InZr$_{2}$TiN$_{5}$ (100) [Cmc2$_{1}$, no. 36]
functional: ML-r2SCAN
surface energy γ: 1.61 J/m2

silver gallium ditelluride (110) [I-42d, no. 122]
functional: ML-RPBE
E$_{ad}$ of O using RPBE: 1.60 eV

amorphous Te-doped Al$_{2}$O$_{3}$ (17 cation % Te)
functional: ML-r2SCAN+rVV10
remark: a learned potential made the glass
E$_{form}$: -2.81 eV atom⁻¹

C6H9NO5S [P21]
functional: ML-r2SCAN+rVV10
hole effective mass: 8.7 m_e

Si$_{1-x}$Ge$_{x}$ (x = 0.53125)–GaAs$_{1-x}$P$_{x}$ (x = 0.625) heterointerface (substrate: GaAs(001))
functional: ML-HSE06 + SOC
remark: this method failed a lab check
VBO (Si$_{0.46875}$Ge$_{0.53125}$ − GaAs$_{0.375}$P$_{0.625}$): 0.38 eV

SiSeS [P2$_{1}$/c, no. 14], Sc incorporated on the Si sublattice (ScSi)
functional: an ML model of the study of a defect (r2SCAN+rVV10, against HSE06's band edges)
remark: further charges may be stable
defect formation energy for a midgap Fermi level, minimized over the allowed atomic chemical potentials: 1.31 eV

monolayer ZrSe2 on RuAl(110)
functional: ML-r2SCAN+rVV10
work of separation without relaxation: 1.48 J/m2

amorphous arsenic-tellurium-selenium (8 at.% As, 4 at.% Te and 88 at.% Se)
functional: ML-r2SCAN+D3
remark: a learned potential made the glass
estimated E$_{gap}$ (excl. tail states): 1.55 eV

P42/mnm RuO2(101) on I4/mcm TiSb2(112)
functional: ML-r2SCAN+rVV10
remark: this method failed a lab check
work of separation per unit area: 2.41 J/m2

PdTe2 on 6H-SiC(000-1)
functional: ML-r2SCAN with HSE06 band edges
remark: this method failed a lab check
n-type barrier height: 1.30 eV

Hf$_{3}$Cu$_{5}$Sn$_{2}$O$_{15}$ [Pc, no. 7], temperature: 300
functional: ML-r2SCAN
direction-averaged phonon thermal conductivity of the isotopically pure crystal at room temperature from the Boltzmann transport equation with r2SCAN: 4.8 W/(m K)

lanthanum orthovanadate (100) [I4$_{1}$/amd, no. 141]
functional: ML-RPBE
E$_{ad}$ of H using RPBE: 0.35 eV

Ho5Os2Te2 [Cmce]
functional: ML-r2SCAN
modulus of rigidity: 28.5 GPa

a-Si-Mg-O (cation ratio Si:Mg = 66:34)
functional: ML-r2SCAN
remark: a learned potential made the glass
E$_{form}$: -2.91 eV atom⁻¹

HfTa$_{8}$ [Imma, no. 74]
functional: ML-r2SCAN
free-carrier plasma frequency: 5.59 eV

KMnP [P4/nmm, no. 129]
functional: ML-r2SCAN and HSE06
high-frequency dielectric constant ε$_{∞}$: 6.22